Estimates from a network trained on simulations for materials that may not exist

formula  space group  case  method  remark  result
V<sub>2</sub>MoO<sub>8</sub>  No. 8  V–Mo antisite pair, charge: 0  ML-r²SCAN  -  antisite pair formation energy (nearby sites) 0.10 eV
In0.8125Ga0.1875As0.9375P0.0625/AlAs on GaAs(001)  -  -  ML-HSE06 with spin–orbit coupling  this method failed a lab check  valence band step from AlAs to In<sub>0.8125</sub>Ga<sub>0.1875</sub>As<sub>0.9375</sub>P<sub>0.0625</sub> 0.80 eV
ScVRh<sub>2</sub>Sb<sub>2</sub>  No. 31  temperature: 300  ML-r²SCAN  -  average lattice thermal conductivity κ<sub>L</sub> at 300 K without isotope scattering (Boltzmann transport equation, r2SCAN) 9.8 W/(m·K)
Ni<sub>6</sub>FeBe<sub>2</sub>  No. 71  -  ML-r²SCAN  -  K<sub>0</sub> 204 GPa
Mo<sub>11</sub>Si<sub>5</sub>  No. 221  Mo–Si antisite pair, charge: 0  ML-r²SCAN  -  antisite pair formation energy (nearby sites) 1.97 eV
crystalline Ta<sub>3</sub>Ni electrode on Al<sub>2</sub>O<sub>3</sub>  -  -  ML-r²SCAN  a learned potential made the glass  work of separation W<sub>sep</sub> without relaxation 3.27 J m⁻²
MgIn on a diamond(100) substrate  -  -  ML-r2SCAN with HSE06 band edges  this method failed a lab check  Schottky barrier height for electrons 4.64 eV
Ir<sub>3</sub>AlC  No. 166  neutral missing iridium atom (v<sub>Ir</sub>), in the iridium-rich limit  ML-r²SCAN  -  ΔE<sub>f</sub> 1.09 eV
non-crystalline Se<sub>0.37</sub>As<sub>0.36</sub>S<sub>0.27</sub>  -  -  an ML model of a learned potential  -  density 3.69 g/cm³
TaB on a 4H-SiC(0001) substrate  -  -  ML-r²SCAN  -  specific interfacial energy 2.98 J m⁻²
ScInCo<sub>3</sub>Se<sub>2</sub>  No. 166  -  ML-r²SCAN  -  modulus of rigidity (G) 51 GPa
non-crystalline silicon boron bismuth oxynitride (B/(Si+B+Bi) = 0.07, Bi/(Si+B+Bi) = 0.05, N/(N+O) = 0.85)  -  -  ML-r2SCAN+rVV10  a learned potential made the glass  energy of formation -1.25 eV per atom
Ba<sub>3</sub>HfFe<sub>5</sub>Se<sub>11</sub>  No. 162  -  ML-r2SCAN+rVV10  -  modulus of rigidity (G) 17.7 GPa
PbClF(001)/KCl(100) stack, lattice match 2  -  -  ML-r2SCAN+rVV10 with HSE06 band edges  -  valence band step from KCl to PbClF -0.24 eV
TiRuSi  P-62m  -  ML-r²SCAN  -  plasma energy ħω_p 3.09 eV
Hf<sub>3</sub>Sb<sub>7</sub>IrPt<sub>5</sub>Rh<sub>5</sub>  No. 187  -  ML-r²SCAN  -  plasma energy ħω_p 2.88 eV